Machine-learned estimates follow: all values approximate what the named method would give, and none is a calculation or measurement. Some random noise has been added.

The table lists the estimated HSE06 pair binding energy for one Ru atom in place of a host Ge atom with substitutional S on the Ge site as its nearest neighbour in Ge (remark: all defects neutral) as about 1.53 eV.
Turning to the B_Si substitutional defect placed at the amorphous Al2Ti2O7-on-Si(001) interface (remark: an idealized interface; a learned potential made the glass), the estimated r2SCAN interfacial segregation energy (energy at the preferred interface site, taking the semiconductor interior as zero) amounts to -0.36 eV.
The interfacial segregation energy obtained with estimated r2SCAN for an interface between Nb3Ge (A15) and Si(001) containing P on a host lattice site (remark: an idealized interface) is -0.8 eV.
The relaxed separation work that estimated r2SCAN+rVV10 assigns to a film of W(110) on TaN-ended ε-Fe2N-type Ta2N(10-11) with Cl at a coverage of 2/3 ML at the interface (remark: this method has passed no lab check, and failed one on pairs that react) is 0.8 J/m².
In the case of a film of Pd(001) on tungsten carbide-type MoC(10-10) with an amount of Cl equivalent to 0.20 ML at the interface (remark: not checked against measurements), the relaxed work of adhesion from estimated r2SCAN is 1.6 J/m2.
The estimated r2SCAN film-substrate work of separation (including relaxation, with the impurity remaining on the surface where it is more stable) for SnO2(101) (rutile structure) coated with Ag(001), with a sheet density of 1.2e15 Ti atoms per cm² at the boundary (remark: not checked against measurements) is about 1.41 J/m².
For an interface between Zn and Si(110) containing an interstitial Ti atom (remark: an idealized interface), we find the estimated r2SCAN minimum segregation energy (interface minus semiconductor interior, at the most favourable site) to be -1.8 eV.
This section concerns an interface holding 11.2 atoms of F per square nanometre between Mg(0001) and TiN(001) (rock salt structure) (remark: this method has passed no lab check, and failed one on pairs that react), whose relaxed work of separation in estimated r2SCAN+rVV10 is 0.8 J/m².
When the Bi(0001)/tungsten carbide-type TaN(10-10) interface after the addition of a sheet density of 4.9e14 F atoms per cm² (remark: this method has passed no lab check, and failed one on pairs that react) is treated with estimated r2SCAN+rVV10, the work of separation is 0.37 J/m2.
Note that the estimated HSE06 defect-defect binding energy for the first-neighbour pair formed by an interstitial Zn atom and a single Sb atom replacing N in wurtzite AlN (remark: all defects neutral) is 0.88 eV.
Within estimated HSE06, the trap binding energy (last interstitial only, all species neutral, positive if trapped) for the Co interstitial attached to a single P4V defect in germanium comes to 3.9 eV.
The pairing energy (isolated neutral defects minus neutral pair, positive if bound) that estimated HSE06 assigns to an interstitial F atom with one C atom in place of a host Sb atom as its nearest neighbour in zinc-blende GaSb is 0.3 eV.
The value we adopt for the estimated r2SCAN work of separation of an interface holding Si at an areal density of 3.9 nm^-2 between Al3Sc(111) and Ti-ended TiB2(0001) (aluminium diboride structure) (remark: not checked against measurements) is about 3.11 J/m².
Turning to the nearest-neighbour configuration of one As atom in place of a host Hf atom and the Ni interstitial in polar orthorhombic HfO2, the estimated HSE06 binding energy (energy released when two neutral defects form a neutral pair) amounts to 2.6 eV.
Method: estimated HSE06; property: binding energy (cost of moving the two defects far apart, all species neutral); structure: Ru on the Ge sublattice next to Ni occupying one Ge site in SiGe; value: 0.0 eV.
